Throughout this document, values are a machine-learned model's estimates of what the named functional would produce, not calculations or measurements. Some random noise has been added.

Entry for substitutional H on the P site next to As on the P sublattice in GaP: surrogate HSE06 pair binding energy (neutral charge states, negative if unbound) = 0.7 eV.
Method: surrogate HSE06; property: binding energy (neutral pair relative to its separate neutral parts, positive if bound); structure: H at a site normally held by Te next to substitutional W on the Zn site in zinc-blende ZnTe; value: about 1.1 eV.
Entry for rutile GeO2 with the La-on-Ge substitution sitting right next to Br at a site normally held by O: surrogate HSE06 defect-pair binding energy (all species neutral, positive for attraction) = about 3.4 eV.
We report the surrogate HSE06 neutral-state binding energy for S at an interstitial site next to an interstitial W atom in Cu2O as about 2.36 eV.
For a defect pair in tetragonal SrTiO3 with Na at an interstitial site next to one Br atom in place of a host O atom, the pair stabilization energy (energy saved by combining two neutral defects into a neutral complex) expected from surrogate HSE06 is 0.1 eV.
The surrogate HSE06 result for the binding energy (energy released when two neutral defects form a neutral pair) of one Bi atom in place of a host Ca atom paired with an extra Co atom between lattice sites at nearest-neighbour distance in fluorite CaF2 is about 0.9 eV.
We report the surrogate HSE06 defect-defect binding energy for one H atom in an interstitial position adjacent to O at an interstitial site in ZnTe (remark: all defects neutral) as about 3.1 eV.
This section concerns Mo at a site normally held by Al directly beside a single Se atom replacing N in wurtzite AlN, whose pair stabilization energy (energy saved by combining two neutral defects into a neutral complex) in surrogate HSE06 is about 0.78 eV.
Question: For the 1NN complex of an extra B atom between lattice sites with the In vacancy in InGaZnO4 (P2/m), what is the neutral-pair binding energy (positive when the pair is more stable than its separate neutral parts) in surrogate HSE06? Answer: 6.7 eV.
For the binding energy for the Pt-on-Mo substitution in the first coordination shell of C on the S sublattice in MoS2 (P63/mmc) (remark: all defects neutral), the surrogate HSE06 value is about 1.4 eV.
Surrogate HSE06 binding energy (neutral pair relative to its separate neutral parts, positive if bound) for a defect pair in quartz-type GeO2 with Sc substituting for Ge next to substitutional Bi on the O site: 3.18 eV.
For a system consisting of N substituting for O as a nearest neighbour of one Li atom in place of a host In atom in crystalline InGaZnO4, with Ga and Zn ordered in rows, the surrogate HSE06 defect binding energy (pair and separate parts all uncharged, positive means bound) is 0.3 eV.
